Estimated by a model fitted to DFT

## 4H-SiC in P6<sub>3</sub>mc, No. 186, Mg<sub>Si</sub>-S<sub>Si</sub> complex
ML-estimated HSE06 results
E<sub>bind</sub> (energy cost of separating the pair) for Fermi energy at the conduction band edge: 0.61 eV

## wurtzite GaN, B<sub>Ga</sub>-Si<sub>N</sub> complex
ML-HSE06 results
E<sub>bind</sub> (energy cost of separating the pair) for B<sub>Ga</sub><sup>0</sup> + Si<sub>N</sub><sup>+1</sup> ⇌ (B<sub>Ga</sub>-Si<sub>N</sub>)<sup>+1</sup>: 1.4 eV

## monoclinic HfO<sub>2</sub>, Cu<sub>i</sub>-N<sub>i</sub> complex
ML-HSE06 results
E<sub>bind</sub> (energy cost of separating the pair) for Cu<sub>i</sub><sup>+2</sup> + N<sub>i</sub><sup>+3</sup> ⇌ (Cu<sub>i</sub>-N<sub>i</sub>)<sup>+5</sup>: -0.95 eV

## corundum (Al<sub>2</sub>O<sub>3</sub>), Re<sub>Al</sub>-K<sub>i</sub> complex
ML-estimated HSE06 results
E<sub>bind</sub> (energy cost of separating the pair) for Fermi energy at mid-gap: -0.22 eV

## wurtzite AlN, Ta<sub>Al</sub>-Cl<sub>i</sub> complex
ML-predicted HSE06 results
E<sub>bind</sub> (energy cost of separating the pair) for Ta<sub>Al</sub><sup>+2</sup> + Cl<sub>i</sub><sup>0</sup> ⇌ (Ta<sub>Al</sub>-Cl<sub>i</sub>)<sup>+2</sup>: 0.59 eV

## beta-Ga<sub>2</sub>O<sub>3</sub> in C2/m, No. 12, C<sub>O</sub>-Mn<sub>i</sub> complex
estimated HSE06 results
E<sub>bind</sub> (energy cost of separating the pair) for Fermi energy at the conduction band edge: 1.22 eV

## Si-I, Ag<sub>Si</sub>-S<sub>Si</sub> complex
ML-HSE06 results
E<sub>bind</sub> (energy cost of separating the pair) for Ag<sub>Si</sub><sup>0</sup> + S<sub>Si</sub><sup>+1</sup> ⇌ (Ag<sub>Si</sub>-S<sub>Si</sub>)<sup>+1</sup>: 1.94 eV